Predictions of a model fitted to DFT for real and hypothetical materials

We ran ML-PBEsol on the (110) surface of KNiU2S4 [Cmcm] and found that its work function is 3.13 eV. When Ba2Ac12La3PaN18 [Cmcm] is calculated with ML-r²SCAN, the mean lattice thermal conductivity with one isotope of each element at 300 K by the Boltzmann equation in r2SCAN is 1.89 W/(m K). We ran ML-r²SCAN on the (110) surface of YBe [P-1] and found that its adsorption energy of CO by r2SCAN is -2.76 eV. We ran ML-r²SCAN on the ZnS(310) surface [P213] and found that its surface energy is 0.57 J/m². We ran ML-r2SCAN+rVV10 on trigonal platinum diselenide (0001)/tetragonal Hf3Ge2(100) (remark: this method failed a lab check) and found that its work of separation is 2.13 J/m². We ran ML-r²SCAN on the neutral Au vacancy in Na2Au [I4/mcm] (Au-rich regime) and found that its formation energy is 1.16 eV. When the crystalline HfOs/amorphous hafnium silicate interface, interfacial oxygen 4.5 nm⁻² is calculated with ML-r²SCAN (remark: a learned potential made the glass; this method failed a lab check), the effective work function is 4.28 eV. We ran ML-r2SCAN+rVV10 with HSE06 band edges on the cubic copper niobium sulfide (100)/cubic magnesium selenide (100) heterojunction and found that its valence offset (film less substrate) is -0.50 eV. When the BePd/diamond(100) contact is calculated with ML-r²SCAN, the interface energy is 4.11 J/m². When Sc2Sn3S6 [C2/m] is calculated with ML-r2SCAN+rVV10, the static dielectric constant is 87. We ran ML-HSE06+SOC on the Ge0.625Si0.375/Sn0.09375Ge0.90625 interface, pseudomorphic on GaAs(001) (remark: this method failed a lab check) and found that its hole barrier from the first layer into the second is -0.48 eV. We ran ML-r2SCAN+rVV10 with HSE06 band edges on rhodium(001) bonded to lithium phosphate (010) (lithiophosphate type) and found that its electron barrier is 4.42 eV. When Mn on Sc's site in YSc2In3Se6 [C2/m] is calculated with ML-HSE06 (remark: further charges may be stable), the transition level above valence band (+1/0) is 0.01 eV. When the barium titanate/yttrium scandate interface, pseudomorphic on LaScO3(001) is calculated with an ML model of a dielectric-dependent hybrid+SOC (remark: this method failed a lab check), the hole barrier from the first layer into the second is 0.31 eV. We ran ML-HSE06+SOC on the GaSb0.625As0.375/indium phosphide interface, pseudomorphic on InP(110) (remark: this method failed a lab check) and found that its electron barrier from the first layer into the second is -0.25 eV. When the ordered ZrAs0.5P0.5(0001) surface [R3m] is calculated with ML-RPBE, the adsorption energy of OH by RPBE is -2.12 eV. When AgUBr6 [C2] is calculated with ML-r2SCAN+rVV10, the mean electron effective mass is 11.0 electron masses. We ran ML-r²SCAN on the Gd6TeO12(0001) surface [R-3] and found that its ionization potential is 6.00 eV. We ran ML-r2SCAN+D3 on amorphous germanium-arsenic-selenium (20 at.% Ge, 12 at.% As and 68 at.% Se) (remark: a learned potential made the glass) and found that its formation energy is -0.12 eV/atom. We ran ML-r²SCAN on Cd6Ag5Bi2Au2 [P-62m] and found that its resistivity at 300 K is 19.4 μΩ cm. When MgIn6P2WO18 [C2221] is calculated with ML-r²SCAN, the electronic permittivity by r2SCAN is 4.04. We ran ML-r²SCAN on CdZn4O5 [P3m1] (at 300 K) and found that its isotopically pure lattice thermal conductivity is 13.4 W/(m K). When the rhombohedral lithium cobalt oxide (0001)/t-HfO2(101) heterojunction is calculated with ML-r2SCAN+rVV10 with HSE06 band edges, the valence offset (film less substrate) is 3.07 eV. We ran ML-r²SCAN on amorphous Zr38La34Hf28 oxynitride with 44% N (remark: a learned potential made the glass) and found that its static dielectric constant is 26.3. When tungsten-hafnium metallic glass (57 at.% W and 43 at.% Hf) is calculated with ML-r²SCAN (remark: a learned potential made the glass), the formation energy is 0.24 eV/atom. When Bi4FeAl3O12 [R3c] is calculated with ML-r2SCAN+U, the predicted band gap is 2.70 eV. When cobalt aluminide (110) bonded to magnesium fluoride (110) (rutile type) is calculated with ML-r2SCAN+rVV10 (remark: this method failed a lab check), the work of separation is 0.53 J/m². We ran ML-r2SCAN+rVV10 on rhombohedral RbLuO2(10-14)/cubic gallium arsenide (100) (remark: this method failed a lab check) and found that its work of separation is 0.95 J/m². When the La2GeBr2 bilayer (space group No. 166) is calculated with ML-r2SCAN+rVV10 (remark: this method failed a lab check), the work of separation is 0.204 J/m². We ran an ML model of a dielectric-dependent hybrid+SOC on the lanthanum gallate/sodium tantalate interface, pseudomorphic on Ba0.5Sr0.5TiO3(001) (remark: this method failed a lab check) and found that its electron barrier from the first layer into the second is -1.52 eV. We ran ML-r2SCAN+rVV10 with HSE06 band edges on Ag(111) on PbWO4(101) (scheelite structure) and found that its electron barrier is 1.95 eV. When Sc2Te2Se [P63/mmc] is calculated with ML-r²SCAN, the hole mass is 0.38 m_e.